Surrogate-model predictions

* Cu (111)/NdPt2 (111) junction: ML-estimated r2SCAN+rVV10 work of interfacial separation 2.91 J m⁻²
* Ga (010)/RhSi (001) interface: ML-estimated r2SCAN+rVV10 (remark: this method has passed no lab check, and failed one on pairs that react) work of separation (WoS) 2.16 J m⁻²
* Pm-3m ScPt(110) on P-3m1 CaMg2Bi2(0001): ML-estimated r2SCAN+rVV10 (remark: this method failed a lab check: work of separation) work of interfacial separation 1.44 J m⁻²
* TmTl (100)/TbZn (100) junction: ML-estimated r2SCAN+rVV10 work of interfacial separation 3.51 J m⁻²
* PrHg (111)/Al (111) junction: ML-estimated r2SCAN+rVV10 work of interfacial separation 1.91 J m⁻²
* WN (0001)/NbIr3 (100) junction: ML-estimated r2SCAN+rVV10 work of interfacial separation 6.48 J m⁻²
* ThNi2 (10-10)/YOF (0001) junction: ML-estimated r2SCAN+rVV10 (remark: this method failed a lab check: work of separation) work of interfacial separation 0.69 J m⁻²
* Pnma Pd3B(001) on I4/mmm RbAgO(110): ML-estimated r2SCAN+rVV10 (remark: this method failed a lab check: work of separation) work of interfacial separation 0.88 J m⁻²
* I-42d CuInS2(110) on P21/m HfSe3(101): ML-estimated r2SCAN+rVV10 work of interfacial separation 0.44 J m⁻²
* Mo(110) on CaTiO3(001) (orthorhombic perovskite structure): ML-estimated r2SCAN+rVV10 (remark: this method failed a lab check: a work of adhesion's change between two substrates) work of separation (WoS) 1.96 J m⁻²
* hexagonal GaN (10-10)/RbAlF4 (100) junction: ML-estimated r2SCAN+rVV10 work of interfacial separation 0.88 J m⁻²
* LaPb3 (110)/Nb3Ge (110) junction: ML-estimated r2SCAN+rVV10 work of interfacial separation 2.89 J m⁻²
* HoHg (110)/Ga (111) junction: ML-estimated r2SCAN+rVV10 work of interfacial separation 2.08 J m⁻²
* Ni3C (01-12)/trigonal SiO2 (10-11) junction: ML-estimated r2SCAN+rVV10 (remark: this method failed a lab check: work of separation) work of interfacial separation 2.3 J m⁻²
* NbP (103)/Mo5Ge3 (100) junction: ML-estimated r2SCAN+rVV10 work of interfacial separation 2.22 J m⁻²
* Fm-3m ThN(100) on I41/a CaWO4(001): ML-estimated r2SCAN+rVV10 (remark: this method failed a lab check: work of separation) work of interfacial separation 2.24 J m⁻²
* 1T'-MoTe2 (001)/NdPO4 (001) junction: ML-estimated r2SCAN+rVV10 (remark: this method failed a lab check: work of separation) work of interfacial separation 0.3 J m⁻²
* I4/mmm KrF2(101) on Cmc21 BaZnF4(110): ML-estimated r2SCAN+rVV10 work of interfacial separation 0.37 J m⁻²
* P63/mmc Dy(10-10) on P63/mmc BN(0001): ML-estimated r2SCAN+rVV10 (remark: this method failed a lab check: work of separation) work of interfacial separation 0.73 J m⁻²
* ScPt3 (110)/YTaO4 (001) junction: ML-estimated r2SCAN+rVV10 (remark: this method failed a lab check: work of separation) work of interfacial separation 1.68 J m⁻²
* CaTiO3 (010)/Na3AgO2 (001) junction: ML-estimated r2SCAN+rVV10 work of interfacial separation 1.65 J m⁻²
* YSi (010)/Mg2SiO4 (010) junction: ML-estimated r2SCAN+rVV10 (remark: this method failed a lab check: work of separation) work of interfacial separation 1.61 J m⁻²
* Rh (111)/Ta3N5 (011) interface: ML-estimated r2SCAN+rVV10 (remark: this method failed its lab check) work of separation (WoS) 2.1 J m⁻²
* P6/mmm HfB2(10-11) on Cmcm TaB(010): ML-estimated r2SCAN+rVV10 work of interfacial separation 5.19 J m⁻²
* TaN (10-10) [P-6m2]/WN (0001) junction: ML-estimated r2SCAN+rVV10 work of interfacial separation 3.71 J m⁻²
* Im-3m Na(100) on Pm-3n Cr3Si(100): ML-estimated r2SCAN+rVV10 work of interfacial separation 1.27 J m⁻²
* P4/mmm TaRu(110) on Fm-3m NaBr(110): ML-estimated r2SCAN+rVV10 (remark: this method failed a lab check: work of separation) work of interfacial separation 0.75 J m⁻²
* YPt2 (111)/WS2 (0001) junction: ML-estimated r2SCAN+rVV10 (remark: this method failed a lab check: work of separation) work of interfacial separation 1.37 J m⁻²
* NaBr (100)/ZrOS (100) junction: ML-estimated r2SCAN+rVV10 work of interfacial separation 0.84 J m⁻²
* P42/m PdS(110) on P63/mmc BaAgP(10-10): ML-estimated r2SCAN+rVV10 work of interfacial separation 1.51 J m⁻²
* Ir2P (110)/MgCu2 (110) junction: ML-estimated r2SCAN+rVV10 work of interfacial separation 3.75 J m⁻²
* C2/m TiO(001) on Pnnm FeAs2(010): ML-estimated r2SCAN+rVV10 (remark: this method failed a lab check: work of separation) work of interfacial separation 1.97 J m⁻²